These calculated values have been blurred a little, so none is exact.

Going by approximate r2SCAN, the lowest energy found at a separation of 4.28 Å relative to the nearest-neighbor pair (charge state +1) for a Zn<sub>In</sub>-V<sub>O</sub> pair in c-In<sub>2</sub>O<sub>3</sub> should be 0.83 eV.
Property: lowest energy found at a separation of 4.03 Å relative to the nearest-neighbor pair (charge state -2); system: a N<sub>O</sub>-N<sub>O</sub> pair in rhombohedral perovskite LaAlO<sub>3</sub>; approximate r2SCAN value: -0.23 eV.
We consider a Sb<sub>Si</sub>-Sn<sub>Si</sub> pair in diamond cubic Si (Fd-3m, no. 227), for which the approximate r2SCAN lowest energy found at a separation of 5.45 Å relative to the nearest-neighbor pair (charge state +1) is 0.3 eV.
Note that the approximate r2SCAN lowest energy found at a separation of 3.22 Å relative to the nearest-neighbor pair (charge state 0) for a N<sub>O</sub>-Si<sub>Al</sub> pair in sapphire (Al<sub>2</sub>O<sub>3</sub>) is 0.54 eV.
If you need the lowest energy found at a separation of 5.45 Å relative to the nearest-neighbor pair (charge state -1) for a C<sub>Si</sub>-In<sub>Si</sub> pair in diamond cubic Si, approximate r2SCAN gives 0.70 eV.
If you need the lowest energy found at a separation of 3.85 Å relative to the nearest-neighbor pair (charge state 0) for an Al<sub>Si</sub>-Bi<sub>Si</sub> pair in c-Si, approximate r2SCAN gives 0.1 eV.
For the lowest energy found at a separation of 4.91 Å relative to the nearest-neighbor pair (charge state 0) of a Sr<sub>Zr</sub>-V<sub>O</sub> pair in monoclinic ZrO<sub>2</sub>, approximate r2SCAN yields 1.47 eV.
The approximate r2SCAN prediction for the lowest energy found at a separation of 3.73 Å relative to the nearest-neighbor pair (charge state 0) of a Mg<sub>Hf</sub>-V<sub>O</sub> pair in m-HfO<sub>2</sub> is 1.17 eV.
The lowest energy found at a separation of 3.61 Å relative to the nearest-neighbor pair (charge state +3) for a Ta<sub>Sn</sub>-V<sub>O</sub> pair in rutile SnO<sub>2</sub> (P4<sub>2</sub>/mnm, no. 136), according to approximate r2SCAN, is about -0.1 eV.
With exchange and correlation described by approximate r2SCAN, the lowest energy found at a separation of 3.75 Å relative to the nearest-neighbor pair (charge state -3) for a F<sub>O</sub>-V<sub>Zr</sub> pair in monoclinic ZrO<sub>2</sub> (P2<sub>1</sub>/c, no. 14) (remark: F_O–v_Zr can rearrange into a lower defect) is 0.92 eV.
